The neutral nitrogen vacancy in SrHf21Sc3Nb6N30 (space group Pmm2) (N-rich) was studied in ML-GGA-PBEsol, where its ΔEf equals 1.2 eV.